Estimated by a model fitted to DFT

We ran estimated HSE06 on interstitial Li next to interstitial vanadium (V, which isn't a vacancy) in alpha-quartz SiO2 (P3221) and found that its pairing energy (> 0 is attractive) for ($\mathrm{Li_{i}}$–$\mathrm{vanadium_{i}}$)$^{•••}$ formed from $\mathrm{Li_{i}}^{•}$ + $\mathrm{vanadium_{i}}^{••}$ is -1.51 eV.
When Ca substituting for Ga adjacent to P substituting for O ($\mathrm{Ca_{Ga}}$–$\mathrm{P_{O}}$) in beta-Ga$_{2}$O$_{3}$ is calculated with ML-estimated HSE06, the pairing energy (> 0 is attractive) for Fermi level at the host's own trapped hole's level is 1.63 eV.
We ran estimated HSE06 on Ga substituting for Si adjacent to Ti substituting for C ($\mathrm{Ga_{Si}}$–$\mathrm{Ti_{C}}$) in 4H-SiC and found that its pairing energy (> 0 is attractive) for neutral pair from neutral constituents is 1.64 eV.
We ran surrogate HSE06 on C substituting for N adjacent to Ca substituting for Si ($\mathrm{C_{N}}$–$\mathrm{Ca_{Si}}$) in β-Si$_{3}$N$_{4}$ (P6$_{3}$/m, no. 176) and found that its pairing energy (> 0 is attractive) for ($\mathrm{C_{N}}$–$\mathrm{Ca_{Si}}$)$^{×}$ formed from $\mathrm{C_{N}}^{×}$ + $\mathrm{Ca_{Si}}^{×}$ is 1.59 eV.
When Cd substituting for Zr adjacent to Sr substituting for Zr ($\mathrm{Cd_{Zr}}$–$\mathrm{Sr_{Zr}}$) in baddeleyite (ZrO$_{2}$) is calculated with ML-estimated HSE06, the pairing energy (> 0 is attractive) for ($\mathrm{Cd_{Zr}}$–$\mathrm{Sr_{Zr}}$)′′ formed from $\mathrm{Cd_{Zr}}$′′ + $\mathrm{Sr_{Zr}}^{×}$ is 1.14 eV.
When Cu substituting for Be adjacent to Si substituting for Be ($\mathrm{Cu_{Be}}$–$\mathrm{Si_{Be}}$) in wurtzite BeO (P6$_{3}$mc, no. 186) is calculated with surrogate HSE06, the pairing energy (> 0 is attractive) for ($\mathrm{Cu_{Be}}$–$\mathrm{Si_{Be}}$)′ formed from $\mathrm{Cu_{Be}}$′ + $\mathrm{Si_{Be}}^{×}$ is 0.69 eV.
We ran ML-predicted HSE06 on Mg substituting for Hf adjacent to interstitial Li ($\mathrm{Mg_{Hf}}$–$\mathrm{Li_{i}}$) in HfO$_{2}$ (Pca2$_{1}$, no. 29) and found that its pairing energy (> 0 is attractive) for ($\mathrm{Mg_{Hf}}$–$\mathrm{Li_{i}}$)′′′ formed from $\mathrm{Mg_{Hf}}$′′ + $\mathrm{Li_{i}}$′ is 0.18 eV.
When Re substituting for In adjacent to S substituting for O ($\mathrm{Re_{In}}$–$\mathrm{S_{O}}$) in bixbyite In$_{2}$O$_{3}$ (Ia$\bar{3}$, no. 206) is calculated with ML-HSE06, the pairing energy (> 0 is attractive) for ($\mathrm{Re_{In}}$–$\mathrm{S_{O}}$)$^{•••}$ formed from $\mathrm{Re_{In}}^{•••}$ + $\mathrm{S_{O}}^{×}$ is 0.03 eV.
We ran ML-HSE06 on As substituting for Si adjacent to As substituting for Si ($\mathrm{As_{Si}}$–$\mathrm{As_{Si}}$) in zircon-type HfSiO$_{4}$ and found that its pairing energy (> 0 is attractive) for ($\mathrm{As_{Si}}$–$\mathrm{As_{Si}}$)′′ formed from $\mathrm{As_{Si}}$′ + $\mathrm{As_{Si}}$′ is 0.07 eV.
When Ba on In's site next to Ca on In's site in InGaZnO4 (P2/m) (an ordered alloy) is calculated with ML-estimated HSE06, the pairing energy (> 0 is attractive) for n-type limit, E$_{F}$ = E$_{c}$ is -0.33 eV.
When Si substituting for Ti adjacent to W substituting for Ti ($\mathrm{Si_{Ti}}$–$\mathrm{W_{Ti}}$) in anatase TiO$_{2}$ (I4$_{1}$/amd, no. 141) is calculated with ML-predicted HSE06, the pairing energy (> 0 is attractive) for ($\mathrm{Si_{Ti}}$–$\mathrm{W_{Ti}}$)$^{••}$ formed from $\mathrm{Si_{Ti}}^{×}$ + $\mathrm{W_{Ti}}^{••}$ is 0.23 eV.
We ran ML-predicted HSE06 on Ge substituting for Zn adjacent to Sn substituting for Zn ($\mathrm{Ge_{Zn}}$–$\mathrm{Sn_{Zn}}$) in zincite (ZnO) and found that its pairing energy (> 0 is attractive) for ($\mathrm{Ge_{Zn}}$–$\mathrm{Sn_{Zn}}$)$^{••}$ formed from $\mathrm{Ge_{Zn}}^{•}$ + $\mathrm{Sn_{Zn}}^{•}$ is 0.19 eV.
When Li substituting for Al adjacent to Zr substituting for Al ($\mathrm{Li_{Al}}$–$\mathrm{Zr_{Al}}$) in alpha-Al$_{2}$O$_{3}$ (R$\bar{3}$c, no. 167) is calculated with ML-estimated HSE06, the pairing energy (> 0 is attractive) for ($\mathrm{Li_{Al}}$–$\mathrm{Zr_{Al}}$)$^{••}$ formed from $\mathrm{Li_{Al}}^{•}$ + $\mathrm{Zr_{Al}}^{•}$ is 0.08 eV.
When Re substituting for Ga adjacent to W substituting for Ga ($\mathrm{Re_{Ga}}$–$\mathrm{W_{Ga}}$) in α-GaN is calculated with estimated HSE06, the pairing energy (> 0 is attractive) for ($\mathrm{Re_{Ga}}$–$\mathrm{W_{Ga}}$)$^{•}$ formed from $\mathrm{Re_{Ga}}^{×}$ + $\mathrm{W_{Ga}}^{•}$ is 0.68 eV.
We ran ML-estimated HSE06 on Ti substituting for La adjacent to Y substituting for La ($\mathrm{Ti_{La}}$–$\mathrm{Y_{La}}$) in rhombohedral perovskite AlLaO$_{3}$ and found that its pairing energy (> 0 is attractive) for ($\mathrm{Ti_{La}}$–$\mathrm{Y_{La}}$)$^{••}$ formed from $\mathrm{Ti_{La}}^{•}$ + $\mathrm{Y_{La}}^{•}$ is 0.09 eV.
We ran ML-predicted HSE06 on B on Zr's site next to Na on Zr's site in HfZrO4 (Pc) (an ordered alloy) and found that its pairing energy (> 0 is attractive) for neutral pair from neutral constituents is 1.62 eV.
When interstitial Cl next to interstitial F in diamond-cubic Ge (Fd-3m) is calculated with ML-HSE06, the pairing energy (> 0 is attractive) for ($\mathrm{Cl_{i}}$–$\mathrm{F_{i}}$)$^{×}$ formed from $\mathrm{Cl_{i}}^{•}$ + $\mathrm{F_{i}}$′ is 0.8 eV.
We ran ML-HSE06 on a Ga-on-In antisite defect adjacent to Ge substituting for Ga ($\mathrm{Ga_{In}}$–$\mathrm{Ge_{Ga}}$) in CuAu-I ordered GaInAs$_{2}$ (compositionally ordered alloy) and found that its pairing energy (> 0 is attractive) for ($\mathrm{Ga_{In}}$–$\mathrm{Ge_{Ga}}$)$^{•}$ formed from $\mathrm{Ga_{In}}^{×}$ + $\mathrm{Ge_{Ga}}^{•}$ is 0 eV.
We ran ML-predicted HSE06 on substitutional In adjacent to interstitial Cl ($\mathrm{In_{Si}}$–$\mathrm{Cl_{i}}$) in Si-I and found that its pairing energy (> 0 is attractive) for p-type limit, E$_{F}$ = E$_{v}$ is 0.59 eV.
When Ag substituting for La adjacent to interstitial Cl ($\mathrm{Ag_{La}}$–$\mathrm{Cl_{i}}$) in hexagonal La$_{2}$O$_{3}$ is calculated with ML-HSE06, the pairing energy (> 0 is attractive) for neutral pair from neutral constituents is 2.59 eV.
We ran ML-predicted HSE06 on interstitial Co adjacent to interstitial Na ($\mathrm{Co_{i}}$–$\mathrm{Na_{i}}$) in cubic BAs (F$\bar{4}$3m, no. 216) and found that its pairing energy (> 0 is attractive) for n-type limit, E$_{F}$ = E$_{c}$ is 0.38 eV.
When P substituting for Si adjacent to interstitial K ($\mathrm{P_{Si}}$–$\mathrm{K_{i}}$) in zincblende SiGe (compositionally ordered alloy) is calculated with ML-estimated HSE06, the pairing energy (> 0 is attractive) for ($\mathrm{P_{Si}}$–$\mathrm{K_{i}}$)$^{×}$ formed from $\mathrm{P_{Si}}^{•}$ + $\mathrm{K_{i}}^{•}$ + 2 e⁻ is 0.17 eV.
When I substituting for Te adjacent to Na substituting for Cd ($\mathrm{I_{Te}}$–$\mathrm{Na_{Cd}}$) in zincblende CdTe is calculated with ML-estimated HSE06, the pairing energy (> 0 is attractive) for neutral pair from neutral constituents is 2.13 eV.
When S on Se's site next to Si on W's site in 2H-WSe2 (P63/mmc) is calculated with ML-estimated HSE06, the pairing energy (> 0 is attractive) for neutral pair from neutral constituents is 0.02 eV.